{"formula": "spinel MgEr2Se4", "case": "lithium at the magnesium position (Li_Mg)", "xc": "ML-hybrid DFT (HSE06)", "remark": "further charges may be stable; 4f levels left out", "ε(0/1-) − Ev [eV]": 0.12}
{"formula": "monoclinic IrGaO3", "sg": "#14", "xc": "ML-DFT (r2SCAN)", "estimated band gap [eV]": 1.10}
{"formula": "orthorhombic Sn2LaS4", "sg": "#63", "xc": "ML-HSE06+D3", "formation enthalpy [eV per atom]": -1.08}
{"formula": "orthorhombic RhNb", "sg": "#51", "xc": "ML-DFT (r2SCAN)", "shear modulus of elasticity [GPa]": 65}
{"formula": "SiO2 (100) [P41212] on top of SiO2 (001) [P41212]", "xc": "ML-r2SCAN+rVV10 with HSE06 band edges", "ΔEv (film relative to the substrate) [eV]": 0.22}
{"formula": "IrAl on amorphous HfO2", "xc": "ML-DFT (r2SCAN)", "remark": "a learned potential made the glass", "work of separation with slabs frozen at the interface geometry [J m⁻²]": 2.65}
{"formula": "orthorhombic GaBa4LiSb4", "sg": "#23", "xc": "ML-hybrid DFT (HSE06)", "ε_inf": 9.4}
{"formula": "cubic Bi2Rh", "sg": "#205", "xc": "ML-DFT (PBEsol)", "shear modulus of elasticity [GPa]": 30.4}